ML-r²SCAN with HSE06 band edges predicts that substitutional aluminum on the zinc site (Al_{Zn}) in Zn2SnSiN4 in Pmn21, no. 31 (remark: further charges may be stable) has a (+/0) donor level above the valence band of 2.52 eV. ML-HSE predicts that substitutional aluminum on the magnesium site (Al_{Mg}) in MgCdSe2 in P3m1, no. 156 (remark: further charges may be stable) has a (+/0) donor level above the valence band of 2.32 eV. ML-r²SCAN with HSE06 band edges gives Fe on Ca's site in CaP2O6 in Cc (remark: further charges may be stable) a (+/0) donor level above the valence band of 2.44 eV. ML-r²SCAN with HSE06 band edges predicts that a hafnium self-interstitial (Hf_{i}) in Mg2HfO4 in Pbam, no. 55 (remark: further charges may be stable) has a (+/0) donor level above the valence band of 5.41 eV. ML-HSE predicts that a vacant phosphorus site (Va_{P}) in Be2Sn2As3P in C2, no. 5 (remark: further charges may be stable) has a (+/0) donor level above the valence band of 0.50 eV. ML-HSE gives substitutional tin on the tantalum site (Sn_{Ta}) in TaON in C2/m, no. 12 (remark: further charges may be stable) a (+/0) donor level above the valence band of 0.64 eV. ML-HSE predicts that lithium at an interstitial site (Li_{i}) in orthorhombic Lu2W3O12 (remark: further charges may be stable) has a (+/0) donor level above the valence band of 5.08 eV. ML-DD-RSH-CAM gives substitutional nickel on the tungsten site (Ni_{W}) in SrWO4 in I41/a, no. 88 (remark: further charges may be stable) a (+/0) donor level above the valence band of 2.12 eV. ML-HSE predicts that substitutional fluorine on the oxygen site (F_{O}) in Sr2CaO3 in P-3m1, no. 164 (remark: further charges may be stable) has a (+/0) donor level above the valence band of 4.92 eV. ML-r²SCAN+rVV10 with HSE06 band edges gives substitutional lanthanum on the mercury site (La_{Hg}) in HgCd3Te4 in P-43m, no. 215 (remark: further charges may be stable) a (+/0) donor level above the valence band of 1.10 eV. ML-r²SCAN with HSE06 band edges predicts that I on Se's site in Ca5SeS4 in C2/m (remark: further charges may be stable) has a (+/0) donor level above the valence band of 3.17 eV. ML-HSE gives erbium on the sodium site (Er_{Na}) in elpasolite Cs2NaErCl6 (remark: further charges may be stable; 4f levels left out) a (+/0) donor level above the valence band of 6.11 eV. ML-DD-RSH-CAM gives a mercury self-interstitial (Hg_{i}) in Hg4ZnSe5 in I-4, no. 82 (remark: further charges may be stable) a (+/0) donor level above the valence band of 0.45 eV. ML-HSE predicts that Sn on In's site in BaIn2O4 in P21/c (remark: further charges may be stable) has a (+/0) donor level above the valence band of 2.71 eV. ML-HSE gives substitutional aluminum on the silicon site (Al_{Si}) in K2Ca6Si4O15 in P2/c, no. 13 (remark: further charges may be stable) a (+/0) donor level above the valence band of 0.27 eV. ML-PBE0 predicts that O on N's site in AlN in P63mc (remark: further charges may be stable) has a (+/0) donor level above the valence band of 5.46 eV. ML-r²SCAN+rVV10 with HSE06 band edges predicts that Te on S's site in Ag2TeS4 in I-42m (remark: further charges may be stable) has a (+/0) donor level above the valence band of 0.27 eV. ML-HSE predicts that substitutional tin on the thallium site (Sn_{Tl}) in Rb2TlInO4 in I-4, no. 82 (remark: further charges may be stable) has a (+/0) donor level above the valence band of 2.29 eV. ML-HSE predicts that hydrogen at an interstitial site (H_{i}) in IrSbTe in P213, no. 198 (remark: further charges may be stable) has a (+/0) donor level above the valence band of 1.21 eV. ML-r²SCAN with HSE06 band edges predicts that substitutional aluminum on the magnesium site (Al_{Mg}) in Li2MgBr4 in Cmmm, no. 65 (remark: further charges may be stable) has a (+/0) donor level above the valence band of 4.29 eV. ML-HSE gives substitutional sulfur on the antimony site (S_{Sb}) in Ba4Sb6O19 in I23, no. 197 (remark: further charges may be stable) a (+/0) donor level above the valence band of 1.23 eV. ML-r²SCAN with HSE06 band edges gives nitrogen on the zirconium site (N_{Zr}) in BeZrN2 in P3m1, no. 156 (remark: further charges may be stable) a (+/0) donor level above the valence band of 1.16 eV. ML-HSE gives substitutional copper on the magnesium site (Cu_{Mg}) in MgWO4 in P2/c, no. 13 (remark: further charges may be stable) a (+/0) donor level above the valence band of 0.96 eV. ML-r²SCAN with HSE06 band edges gives substitutional chlorine on the oxygen site (Cl_{O}) in SrMg3(CO3)4 in R32, no. 155 (remark: further charges may be stable) a (+/0) donor level above the valence band of 4.21 eV. ML-HSE gives an antimony self-interstitial (Sb_{i}) in SrCa2Sb2 in P-3m1, no. 164 (remark: further charges may be stable) a (+/0) donor level above the valence band of 0.76 eV. ML-r²SCAN+rVV10 with HSE06 band edges predicts that a sulfur self-interstitial (S_{i}) in SrS in Fm-3m, no. 225 (remark: further charges may be stable) has a (+/0) donor level above the valence band of 0.37 eV. ML-r²SCAN with HSE06 band edges predicts that substitutional selenium on the phosphorus site (Se_{P}) in YP5 in P21/m, no. 11 (remark: further charges may be stable) has a (+/0) donor level above the valence band of 0.65 eV. ML-HSE predicts that Se on F's site in BaZnGaF7 in P21/c (remark: further charges may be stable) has a (+/0) donor level above the valence band of 3.09 eV. ML-DD-RSH-CAM gives substitutional nitrogen on the oxygen site (N_{O}) in InSiO3 in P-31m, no. 162 (remark: further charges may be stable) a (+/0) donor level above the valence band of 1.29 eV. ML-r²SCAN with HSE06 band edges predicts that substitutional calcium on the yttrium site (Ca_{Y}) in LaYAl2O6 in Pmn21, no. 31 (remark: further charges may be stable) has a (+/0) donor level above the valence band of 0.52 eV. ML-DD-RSH-CAM gives sulfur on the cadmium site (S_{Cd}) in CdHg3S4 in P-43m, no. 215 (remark: further charges may be stable) a (+/0) donor level above the valence band of 0.82 eV. ML-r²SCAN with HSE06 band edges gives a tin self-interstitial (Sn_{i}) in Ba2Sn in Pnma, no. 62 (remark: further charges may be stable) a (+/0) donor level above the valence band of 0.16 eV.